These calculated values have been blurred a little, so none is exact

approximate HSE run on monoclinic ZrO2, complex of a Sc atom occupying a Zr lattice site and an interstitial H atom finished: E_bind for neutral defects (positive means attraction) = 5.05 eV
approximate HSE run on β-Ga2O3 in No. 12, complex of a Fe atom occupying a Ga lattice site and a Zr atom occupying a Ga lattice site finished: E_bind for neutral defects (positive means attraction) = 0.9 eV
approximate HSE run on zinc blende Si0.5Ge0.5, germanium–silicon divacancy, alloy with ordered site occupancy (remark: v_Ge–v_Si(0) can rearrange into a lower defect; v_Ge–v_Si can rearrange into a lower defect) finished: acceptor ionization energy (0/1−) = 0.11 eV
approximate HSE run on HfO2 in Pca21, Mg on Hf's site next to Zr on Hf's site finished: E_bind for (Mg_Hf-Zr_Hf)^2- from Mg_Hf^2- + Zr_Hf^0 (positive means attraction) = 0.23 eV